Surrogate-model predictions

baddeleyite-type HfO2, W replacing Hf next to P replacing Hf
functional: ML-predicted HSE06
remark: shallow levels aren't counted
transition level below conduction band (+2/+1): 2.13 eV

Pt (Fm-3m), Co migration by the vacancy mechanism, fcc, on Pt's site, paired with a vacancy of Pt
functional: estimated r2SCAN
migration barrier: 1.34 eV